Machine-learning estimates (not simulated directly).

amorphous Li44B32Al24 oxide by ML-r²SCAN+rVV10 (remark: a learned potential made the glass) => Young's modulus 71 GPa
amorphous C83H8Si9 at 3.136 g/cm³ by ML-r²SCAN+rVV10 (remark: a learned potential made the glass) => Young's modulus 564 GPa
B-Si-C glass (22 at.% Si and 21 at.% C, balance B, 2.464 g/cc) by ML-r²SCAN+rVV10 (remark: a learned potential made the glass) => Young's modulus 245 GPa
Ti0.6Hf0.24Al0.16O1.92 glass by ML-r²SCAN+rVV10 (remark: a learned potential made the glass) => Young's modulus 135 GPa
silicon zirconium oxynitride glass (Zr/(Si+Zr) = 0.22, N/(N+O) = 0.06) by ML-r²SCAN+rVV10 (remark: a learned potential made the glass) => Young's modulus 76 GPa
silicon-carbon-hydrogen glass (33 at.% Si, 50 at.% C and 17 at.% H, 2.204 g/cc) by ML-r²SCAN+rVV10 (remark: a learned potential made the glass) => Young's modulus 170 GPa
amorphous Sr38Si24Te20As18 by ML-r²SCAN+rVV10 (remark: a learned potential made the glass) => Young's modulus 34.2 GPa
amorphous Ti52La31Ge17 oxide by ML-r²SCAN+rVV10 (remark: a learned potential made the glass) => Young's modulus 96 GPa